{"formula": "non-crystalline cobalt-silicon (42 at.% Co and 58 at.% Si)", "xc": "ML-r²SCAN", "remark": "a learned potential made the glass; the modulus is about 15% above a fully relaxed glass's", "Young's modulus [GPa]": 174}
{"formula": "rhombohedral CuGdRhO4", "sg": "R-3m, rhombohedral", "xc": "ML-r2SCAN+U", "predicted bandgap [eV]": 0.00}